Learned estimates of DFT results for real and hypothetical materials.

According to ML-r2SCAN+rVV10, the indium–sulfur anti-site defect pair in ScInS2 in R-3m (charge: 0) has an energy to exchange two nearby atoms of 4.9 eV.
According to ML-r2SCAN, Li and Ga on each other's sites in LiGaSe2 in I-42d (charge: 0) has an energy to exchange two nearby atoms of 1.4 eV.
At the ML-r2SCAN level, the gallium–antimony anti-site defect pair in PdGaSb in F-43m (charge: 0) shows an energy to exchange two nearby atoms of 0.5 eV.
At the ML-r2SCAN level, the zinc–zirconium anti-site defect pair in Zr2Zn3 in P4/mbm (charge: 0) shows an energy to exchange two nearby atoms of 2.0 eV.
At the ML-r2SCAN level, C and B on each other's sites in Ti4BCS2 in P-3m1 (charge: 0) shows an energy to exchange two nearby atoms of 0.1 eV.
According to ML-r2SCAN, the niobium–oxygen anti-site defect pair in TiGe2NbO6 in P1 (charge: 0) has an energy to exchange two nearby atoms of 7.2 eV.
At the ML-r2SCAN+rVV10 level, the sulfur–oxygen anti-site defect pair in W2OS3 in P3m1 (charge: 0) shows an energy to exchange two nearby atoms of 0.4 eV.
At the ML-r2SCAN level, the copper–platinum anti-site defect pair in Sr4Pt3Cu in Pmm2 (charge: 0) shows an energy to exchange two nearby atoms of 0.2 eV.